{"formula": "Mg3Te2BrCl", "sg": "P1", "xc": "ML-r²SCAN+rVV10", "remark": "without LO-TO splitting", "highest Γ-point phonon frequency [cm^-1]": 327}
{"formula": "cubic TiN (100)/orthorhombic BaSiN2 (010) stack", "xc": "ML-r²SCAN+rVV10", "remark": "this method failed a lab check", "W_sep [J m⁻²]": 0.44}
{"formula": "La12FeCo10Ni7", "sg": "Immm", "xc": "ML-r²SCAN", "plasma frequency [eV]": 1.72}
{"formula": "a-SiO2-CaO-Y2O3 (molar ratio 44.2:45.3:10.5)", "xc": "ML-r²SCAN", "remark": "a learned potential made the glass", "dielectric constant κ (static)": 10.6}
{"formula": "ZrRu4Ir3", "sg": "I4/mmm", "xc": "ML-r²SCAN", "plasma frequency [eV]": 5.65}
{"formula": "Ba(AsF6)2", "sg": "P1", "case": "F vacancy defect (VF)", "xc": "ML-r²SCAN+rVV10 with HSE06 band edges", "remark": "further charges may be stable", "donor level (+1/0) above Ev [eV]": 4.45}
{"formula": "rhombohedral Bi (01-12)/tetragonal MnO2 (100) stack", "xc": "ML-r²SCAN+rVV10", "remark": "this method failed a lab check", "W_sep [J m⁻²]": 0.99}
{"formula": "Ga2AsSb (110) contacted by IrO2", "xc": "ML-r²SCAN", "interface energy [J m⁻²]": -2.20}
{"formula": "SrAgOF(102) surface", "sg": "P4/nmm", "case": "from the bulk band edges", "xc": "ML-r²SCAN", "E_vac − E_VBM [eV]": 4.23}
{"formula": "La3TaO7", "sg": "P-1", "xc": "ML-HSE", "electronic dielectric constant": 4.16}
{"formula": "Rb2MnH6", "sg": "Fm-3m", "xc": "ML-r²SCAN", "remark": "without LO-TO splitting", "highest Γ-point phonon frequency [cm^-1]": 1796}
{"formula": "Ta (110) coating on Mg-terminated KMgF3 (001)", "xc": "ML-r²SCAN+rVV10", "remark": "this method failed a lab check", "W_sep [J m⁻²]": 0.62}